Surrogate-model predictions

Calculations on Ge on In's site next to interstitial C in bixbyite In2O3 (space group Ia-3) with surrogate HSE06 yield a binding energy of the complex formed via Ge_In(+1) + C_i(0) → Ge_In–C_i(+1) of 0.96 eV.
With ML-predicted HSE06, we obtain for the 1NN complex of interstitial Cl with substitutional O on the N site in wurtzite GaN (remark: shallow levels aren't counted) a ε(+1/0) above the valence band maximum of 1.68 eV.
Calculations on the -1 state of N on interstitial sites in LiTaO3 (rhombohedral) with surrogate r2SCAN yield a migration barrier of 0.93 eV.
Calculations on Se on O's site next to interstitial Be in m-HfO2 with ML-predicted HSE06 yield a binding energy of the pair in charge state +2 of 0.32 eV.
Calculations on Al on Hf's site next to C on O's site in HfSiO4 (space group I41/amd) with ML-estimated HSE06 (remark: shallow levels aren't counted) yield a -2/-3 ionization level above the VBM of 4.54 eV.
With ML-r2SCAN, we obtain for rhenium migration by the vacancy mechanism in GaAs (space group F-43m) (zinc-blende, on Ga's site, paired with a vacancy of Ga, charge +1) a migration barrier of 2.38 eV.
Calculations on interstitial F with the Si-on-In substitution as its nearest neighbour in crystalline InGaZnO4, with Ga and Zn ordered in rows with surrogate HSE06 (remark: shallow levels aren't counted) yield a transition level above valence band (+1/0) of 0.77 eV.
With ML-predicted HSE06, we obtain for the nearest-neighbour pair of one Fe atom in place of a host Al atom and the Sn_Al substitutional defect in wurtzite AlN a binding energy of the complex formed via Fe_Al(-1) + Sn_Al(+1) → Fe_Al–Sn_Al(0) of 0.65 eV.
With ML-HSE06, we obtain for the Be-on-Si substitution as a nearest neighbour of Sn on the Si sublattice in silicon a binding energy of the pair in charge state -1 of 0.47 eV.
Calculations on the Ga_Al-Li_i complex in θ-Al2O3 with ML-predicted HSE06 yield an equilibrium binding energy at the conduction band's bottom of 0.88 eV.
With ML-r2SCAN, we obtain for Zr migration by the vacancy mechanism in TaN (space group P-6m2) (WC-type, on N's site, paired with a vacancy of N) a kinetic barrier to long-range diffusion of 4.79 eV.
With ML-estimated HSE06, we obtain for Hf on the Zr sublattice with an interstitial Mn atom as its nearest neighbour in monoclinic ZrO2 (space group P21/c) (remark: shallow levels aren't counted) a depth of the +1/0 level below the CBM of 1.74 eV.